Surrogate-model predictions

monoclinic ZrO2 (space group P21/c), Be on Zr's site next to interstitial Na by ML-predicted HSE06 (remark: shallow levels aren't counted) -> transition level (+1/-1) below E$_c$ 4.01 eV
hexagonal GeO$_2$, pair made of the Cl interstitial and Hf on the Ge site by surrogate HSE06 (remark: shallow levels aren't counted) -> donor ionization energy (+1/0) 2.14 eV
HfSiO4 (space group I41/amd), Y on Si's site next to interstitial Cu by ML-estimated HSE06 (remark: shallow levels aren't counted) -> double donor level (+2/+1) below E$_c$ 6.34 eV
zinc blende SiGe, pair made of N on the Si site and Mg on the Si site, ordered alloy by ML-predicted HSE06 (remark: shallow levels aren't counted) -> acceptor level (0/-1) below E$_c$ 0.98 eV
diamond cubic Si (space group Fd-3m), Zn on Si's site next to interstitial Mn by estimated HSE06 (remark: shallow levels aren't counted) -> donor ionization energy (+1/0) 0.71 eV
rutile SnO$_2$ (space group P4$_2$/mnm, #136), pair made of interstitial Sn and B on the Sn site by surrogate HSE06 (remark: shallow levels aren't counted) -> transition level (+3/+1) below E$_c$ 0.51 eV
rhombohedral LaAlO3 (space group R-3c), Ga on Al's site next to Sr on La's site by ML-estimated HSE06 (remark: shallow levels aren't counted) -> donor ionization energy (+1/0) 5.07 eV
monoclinic HfO$_2$ (space group P2$_1$/c, #14), pair made of the Co interstitial and Y on the Hf site by ML-estimated HSE06 (remark: shallow levels aren't counted) -> donor ionization energy (+1/0) 2.66 eV
monoclinic Ga$_2$O$_3$, pair made of the Cl interstitial and Mo on the Ga site by ML-HSE06 (remark: shallow levels aren't counted) -> triple donor level (+3/+2) below E$_c$ 2.69 eV
Si2N2O (space group Cmc21), F on N's site next to In on Si's site by ML-predicted HSE06 (remark: shallow levels aren't counted) -> transition level (-1/-3) below E$_c$ 0.65 eV
3C-SiC (space group F-43m), P on Si's site next to interstitial F by ML-HSE06 (remark: shallow levels aren't counted) -> transition level (+2/0) below E$_c$ 1.8 eV
cubic BAs, pair made of the Cr interstitial and S on the As site by ML-estimated HSE06 (remark: shallow levels aren't counted) -> acceptor level (0/-1) below E$_c$ 0.16 eV